Properties predicted by machine learning for materials that may not exist

[ML-r²SCAN] Li₁₅Pd₄ (I-43d), neutral Pd vacancy, Pd-rich: formation enthalpy = 1.35 eV
[ML-r²SCAN] GdHfTaO6 (Pna21), (120) surface: VBM depth below vacuum = 6.44 eV
[ML-GW (G0W0@r2SCAN)] FrNdZnPo₂Te (Cmcm) (remark: 4f levels left out): predicted energy gap = 2.00 eV
[ML-r²SCAN] AgLiBa (Cmme): E_form = -0.18 eV per atom
[an ML model of the study of a defect (r2SCAN+rVV10, against HSE06's band edges)] WS₂ (P6₃/mmc), Ti-for-W substitution (remark: further charges may be stable): defect formation energy (DFE) with EF at the center of the band gap, under defect-favoring growth conditions = 0.43 eV
[ML-r²SCAN] amorphous Ge26S26Se48 (remark: a learned potential made the glass): static dielectric constant = 6.70
[ML-r²SCAN] La₅Mg₄In₄ (I4/m): bulk resistivity at room temperature = 120 μΩ·cm
[ML-DD-RSH-CAM] BaCd2Si2O7 (Cmcm), O vacancy (remark: further charges may be stable): (0/1+) thermodynamic transition level above the valence band edge = 3.78 eV